Properties predicted by machine learning for real and hypothetical materials (not simulated directly)

With ML-HSE06 with spin–orbit coupling, we obtain for BaPtS3 (P63/mmc, #194) an electron effective mass of 0.6 mₑ.
With ML-r2SCAN+U+rVV10, we obtain for Cl6LiMnRb3 (R-3c, #167) an electron effective mass of 12 mₑ.
With ML-r2SCAN+U+rVV10, we obtain for CaCl5KMn (C2/c, #15) an electron effective mass of 1.0 mₑ.
With ML-r2SCAN, we obtain for Na6Li3LaAl4As8 (Cmcm) an electron effective mass of 0.6 mₑ.
Calculations on AgCl24Co2Np3Rb3Tl (C2, #5) with ML-r2SCAN+U+rVV10 yield an electron effective mass of 25 mₑ.
Calculations on BrFeO (Pca21, #29) with ML-r2SCAN+rVV10 yield an electron effective mass of 14 mₑ.
With ML-r2SCAN, we obtain for Be37P26Si5 (C222, #21) an electron effective mass of 0.4 mₑ.
With ML-r2SCAN+rVV10, we obtain for I16PbSrTl12 (P-6c2, #188) an electron effective mass of 0.5 mₑ.
With ML-r2SCAN, we obtain for F3Y (Pm-3m, #221) an electron effective mass of 0.7 mₑ.
Calculations on BiLaO2Se (I4mm, #107) with ML-r2SCAN yield an electron effective mass of 0.27 mₑ.
With ML-r2SCAN+rVV10, we obtain for Dy2MnSe4 (Fd-3m) an electron effective mass of 0.4 mₑ.
With ML-r2SCAN, we obtain for GaAl5O9 (C2/m) an electron effective mass of 0.4 mₑ.
Calculations on Cs3NbTeS3 (Pm) with ML-HSE06 with spin-orbit coupling where it matters, over all directions yield an electron effective mass of 1.6 mₑ.
With ML-r2SCAN, we obtain for CsPd (P-43n, #218) an electron effective mass of 1.1 mₑ.
With ML-r2SCAN+rVV10, we obtain for B12Be6F17H9N15Ta (P-1, #2) an electron effective mass of 7 mₑ.
Calculations on Br2Hg (Cmc21, #36) with ML-r2SCAN+rVV10 yield an electron effective mass of 0.4 mₑ.
With ML-r2SCAN+U, we obtain for CrF6InIr (C2, #5) an electron effective mass of 6 mₑ.
Calculations on BeCs2O4Ti (F-43m, #216) with ML-r2SCAN yield an electron effective mass of 2.8 mₑ.
With ML-r2SCAN+rVV10, we obtain for F4OSeTl2 (Cmcm, #63) an electron effective mass of 0.8 mₑ.
With ML-r2SCAN, we obtain for F8Mg3Sn (Cm, #8) an electron effective mass of 1.2 mₑ.
With ML-r2SCAN+rVV10, we obtain for Pa2RaS6 (P-31m, #162) an electron effective mass of 12 mₑ.
With ML-r2SCAN, we obtain for Hf32N32O15 (P1, #1) an electron effective mass of 1.8 mₑ.
With ML-r2SCAN+rVV10, we obtain for Ge7H14MgN4O8Si (P21/c, #14) an electron effective mass of 1.0 mₑ.
Calculations on Ca2Cl10NSc3 (R-3m, #166) with ML-r2SCAN yield an electron effective mass of 4 mₑ.